LuMnRu₂ (Fm-3m, No. 225), (110) surface plane by ML-RPBE → adsorption energy of H by RPBE -0.84 eV
HfTa₃N₄ (Pm-3m, No. 221), (100) surface plane by ML-RPBE → adsorption energy of N by RPBE -0.25 eV
MgZnIn₅PtRh₆ (P-62m, No. 189), (10-10) surface plane by ML-r²SCAN → adsorption energy of Cl by r2SCAN -1.45 eV
Ba₂Ru₈O₁₁ (I4/mmm, No. 139), (001) surface plane by ML-RPBE → adsorption energy of H by RPBE -0.34 eV
La₆UO₁₂ (R-3, No. 148), (0001) surface plane by an ML model of the study of adsorption in HSE06 (starting from r2SCAN+rVV10's structures) → adsorption energy of O by HSE06 2.87 eV
Nd₂Fe₁₂P₇ (P-6, No. 174), (10-10) surface plane by ML-r²SCAN → adsorption energy of OH by r2SCAN -1.87 eV
La₃NS₃ (Pnma, No. 62), (100) surface plane by an ML model of the study of adsorption in HSE06+D4 (starting from r2SCAN's structures) → adsorption energy of CO by HSE06+D4 -0.61 eV
CaY₂HfSe₆ (Pmn2₁, No. 31), (010) surface plane by ML-RPBE → adsorption energy of N by RPBE 1.46 eV
AgZn₃Ga₄ (C2/m, No. 12), (010) surface plane by an ML model of the study of adsorption in HSE06 (starting from r2SCAN's structures) → adsorption energy of H2O by HSE06 -0.19 eV
SRO (SrRuO₃) (Pnnm, No. 58), (100) surface plane by ML-RPBE → adsorption energy of CH3 by RPBE 0.50 eV
Ir₃Ge₅Co (P3m1, No. 156), (0001) surface plane by ML-r²SCAN → adsorption energy of H by r2SCAN -0.42 eV
Ni12ZnSi3 (P3121), (0001) surface by ML-r²SCAN → adsorption energy of S by r2SCAN -2.06 eV
Zn₄NiRh₆As₆ (P4₂/mmc, No. 131), (100) surface plane by an ML model of the study of adsorption in HSE06+D4 (starting from r2SCAN+rVV10's structures) → adsorption energy of CO by HSE06+D4 -1.81 eV
Ti4Co2P (Fd-3m), (110) surface by ML-RPBE → adsorption energy of O by RPBE -2.78 eV
Sc₂ZrIn (P4/mmm, No. 123), (001) surface plane by ML-RPBE → adsorption energy of N by RPBE -3.18 eV
PaBC (Cmcm, No. 63), (170) surface plane by ML-RPBE → adsorption energy of C by RPBE 1.74 eV